Estimates, from a fitted model

% ZnCl2(Li2Se)2: ML-estimated index n = 1.95
The ML-estimated band gap of Hf2Zn3Cs2S8 lies near 3.78 electron volts.
CuAl3La shows an ML-estimated Debye temperature of around 446 kelvins.
Br10LiYb3's room-temperature ML-estimated bulk modulus B is 22 gigapascals.
Slide 4: Nb4Si3 at a glance
ML-estimated Debye temperature Θ_D: 812 K
Specification: ML-estimated band gap E_g of CsBr0.97N0.03, 6.13 eV
Figure 3. Structure of IrNiCa2O6, whose ML-estimated energy gap is 0.73 electron volts.
Sn3Pr2Rb2O10: ML-estimated highest zone-centre phonon frequency = 727 cm-1
Ag12Sb4S13 has an ML-estimated thermal conductivity that is 0.38 W/(m K).
# ML-estimated atomic volume of CuSr2P3: 22.6 Å³
- CdI0.1Cl1.9 (No. 166): ML-estimated band gap ~ 5.17 electron volts
LaNaSi3O8 has an ML-estimated thermal conductivity λ of 1.73 W/(m K).